Calculated results with some random noise added

| formula | symmetry | system | functional | (0/+1) defect level above the top of the valence band [eV] |
|---|---|---|---|---|
| monoclinic hafnium(IV) oxide | P2$_1$/c, #14 | Nb-In pair (NbHf–InHf) | approximate HSE | 0.44 |